Surrogate-model predictions

{"formula": "YSi2(11-20) [P6/mmm]/TiAlN2(001) [P4/mmm] [rock salt (100)]", "xc": "ML-r2SCAN+rVV10", "W_sep [J/m2]": 1.59}
{"formula": "Os(0001) [P6_3/mmc]/ScPt3(111) [Pm-3m]", "xc": "ML-r2SCAN+rVV10", "W_sep [J/m2]": 5.24}
{"formula": "P63/mmc Ru(10-10) on F-43m AlAs(100)", "xc": "ML-r2SCAN+rVV10", "remark": "this method failed a lab check: work of separation", "W_sep [J/m2]": 3.32}
{"formula": "YSi2(10-10) [P6/mmm]/Pt(110) [Fm-3m]", "xc": "ML-r2SCAN+rVV10", "W_sep [J/m2]": 4.71}
{"formula": "Cu3Au(111) in contact with SrF2(111)", "xc": "ML-r2SCAN+rVV10", "remark": "this method failed a lab check: a work of adhesion's change between two substrates", "W_sep [J/m2]": 0.48}
{"formula": "CuSe2(010) [Pnnm]/RuSb2(110) [Pnnm]", "xc": "ML-r2SCAN+rVV10", "remark": "this method failed a lab check: work of separation", "W_sep [J/m2]": 0.95}
{"formula": "TaSi2(0001) [P6_422]/CoSi2(111) [Fm-3m]", "xc": "ML-r2SCAN+rVV10", "W_sep [J/m2]": 3.22}
{"formula": "Cu(110) [Fm-3m]/Pd4Se(001) [P-42_1c]", "xc": "ML-r2SCAN+rVV10", "W_sep [J/m2]": 3.56}
{"formula": "Er(0001) [P6_3/mmc]/TiSi2(001) [Fddd]", "xc": "ML-r2SCAN+rVV10", "W_sep [J/m2]": 3.1}
{"formula": "AgLaOS(001) [P4/nmm]/CuI(110) [F-43m]", "xc": "ML-r2SCAN+rVV10", "W_sep [J/m2]": 0.78}
{"formula": "R-3c TeO3(01-12) on Pnma YCrO3(100)", "xc": "ML-r2SCAN+rVV10", "W_sep [J/m2]": 2.66}
{"formula": "TaN(10-10) [P-6m2]/AlF3(0001) [R-3c]", "xc": "ML-r2SCAN+rVV10", "remark": "this method failed a lab check: work of separation", "W_sep [J/m2]": 0.76}
{"formula": "Ta2C(01-11) [P-3m1]/CuBSe2(110) [I-42d]", "xc": "ML-r2SCAN+rVV10", "remark": "this method failed a lab check: work of separation", "W_sep [J/m2]": 1.95}
{"formula": "P213 RuSi(110) on Fm-3m LiBr(110)", "xc": "ML-r2SCAN+rVV10", "W_sep [J/m2]": 0.44}
{"formula": "Nb2GaC(0001) [P6_3/mmc]/NbIr(101) [P4/mmm]", "xc": "ML-r2SCAN+rVV10", "W_sep [J/m2]": 4.96}
{"formula": "Co2Al9(101) [P2_1/c]/PbS(110) [Fm-3m]", "xc": "ML-r2SCAN+rVV10", "remark": "this method failed a lab check: work of separation", "W_sep [J/m2]": 1.29}
{"formula": "BaAg2(112) [Imma]/C(0001) [P6_3/mmc]", "xc": "ML-r2SCAN+rVV10", "W_sep [J/m2]": 0.56}
{"formula": "Ir(001) in contact with PtSi(011)", "xc": "ML-r2SCAN+rVV10", "remark": "this method has passed no lab check, and failed one on pairs that react", "W_sep [J/m2]": 4.39}
{"formula": "Sr2Ru3O10(100) [C2/m]/Pd7Se4(110) [P2_12_12]", "xc": "ML-r2SCAN+rVV10", "W_sep [J/m2]": 1.37}
{"formula": "Mg(10-11) [P6_3/mmc]/BeO(10-10) [P6_3mc]", "xc": "ML-r2SCAN+rVV10", "remark": "this method failed a lab check: work of separation", "W_sep [J/m2]": 0.57}
{"formula": "AlAsO4(01-12) [P3_121]/SiGe(110) [F-43m]", "xc": "ML-r2SCAN+rVV10", "W_sep [J/m2]": 1.55}
{"formula": "Cd(0001) in contact with WSi2(001)", "xc": "ML-r2SCAN+rVV10", "remark": "this method has passed no lab check, and failed one on pairs that react", "W_sep [J/m2]": 1.58}
{"formula": "TaRu(101) [P4/mmm]/VNi3(112) [I4/mmm]", "xc": "ML-r2SCAN+rVV10", "W_sep [J/m2]": 5.1}
{"formula": "Pm-3m LaPd3(100) on I4/mmm Pt2Si(112)", "xc": "ML-r2SCAN+rVV10", "W_sep [J/m2]": 3.06}